Source of all values: a machine-learned model estimating the named method's output, not calculations or measurements. Some random noise has been added.

For the pair binding energy for the nearest-neighbour pair of a single Sb atom replacing O and substitutional Br on the O site in rutile SnO2 (remark: all defects neutral), the ML-predicted HSE06 value is 1.0 eV.
When the nearest-neighbour configuration of one Fe atom in an interstitial position and a single C interstitial in cuprite Cu2O is treated with ML-predicted HSE06, the pairing energy (isolated neutral defects minus neutral pair, positive if bound) is 2.4 eV.
For a defect pair in zinc-blende GaP with H occupying one P site next to the Ni_i defect, ML-predicted HSE06 gives the binding energy (separated minus paired, all defects neutral) as 2.6 eV.
Result for the Zr3Si2 (U3Si2 type)/Ge(110) heterointerface hosting one Ni atom in an interstitial position (remark: an idealized interface), ML-predicted r2SCAN level, bulk-to-interface transfer energy (dopant energy at the best interface site minus that in the semiconductor): -1.8 eV.
With ML-predicted HSE06, the pair binding energy for Zn at an interstitial site as a nearest neighbour of substitutional Cr on the Si site in silicon (remark: all defects neutral) is 3.8 eV.
Checked the ML-predicted r2SCAN relaxed work of separation (impurity left on the energetically preferred surface) for the interface between Sn(100) and fluorite-type CoSi2(110) containing 1.0e15 O atoms per square centimetre (remark: not checked against measurements) and got 0.4 J/m2.
